Values estimated by a neural network for possibly hypothetical materials:

When triclinic Mg8Cd3PbSe12 [No. 1] is calculated with ML-HSEsol, the predicted band gap is 2.2 eV.
When glassy Ni56W26H18 (density 2.081 g/cm³) is calculated with ML-r²SCAN (remark: a learned potential made the glass), the static dielectric constant ε0 is 16.
When monoclinic Cs4HfO4 [No. 14] is calculated with ML-r²SCAN, the r2SCAN-BTE orientationally averaged lattice thermal conductivity at 300 K in the isotopically pure limit is 0.5 W/(m K).
We ran ML-r2SCAN+rVV10 with HSE06 band edges on Sb (0001) on Y3Al5O12 (110) (remark: this method failed a lab check) and found that its ΦBn is 2.8 eV.
We ran ML-r²SCAN on orthorhombic Ir4B3 [No. 42] and found that its bulk modulus is 312 GPa.
We ran ML-r2SCANh on Li6Ag4Mg5P5S20 [Pc] and found that its predicted band gap is 1.3 eV.
When Ni (001)/ZrSi2 (111) is calculated with ML-r2SCAN+rVV10 (remark: this method failed a lab check), the separation work is 4.1 J/m2.
When LaCo4B2O2 [P2/m] is calculated with ML-r²SCAN, the G is 91 GPa.